Learned estimates of DFT results for real and hypothetical materials:

Crystal & Space group & Functional & Interband ε2 (3 eV) \\
\hline
CaZr$_3$Sc$_6$Zn$_4$Pd & Im-3m & ML-DFT-r2SCAN & 10.9 \\
AuPd$_4$Zn$_5$ & P4/mmm & ML-DFT-r2SCAN & 7.64 \\
Sr$_2$CaPt$_4$Ga$_3$ & P-4m2 & ML-DFT-r2SCAN & 8.7 \\
Co$_4$CuAl$_3$ & P4/mmm & ML-DFT-r2SCAN & 10.7 \\
Sr$_3$ZnAl$_4$ & P6$_3$mc & ML-DFT-r2SCAN & 12.6 \\
Y$_4$TiB$_5$ & P4/mmm & ML-DFT-r2SCAN & 9.6 \\
Ba3InGa9Ge2 & R-3 & ML-DFT-r2SCAN & 16.4 \\
HfNb$_2$VN & P4/mmm & ML-DFT-r2SCAN & 18.1 \\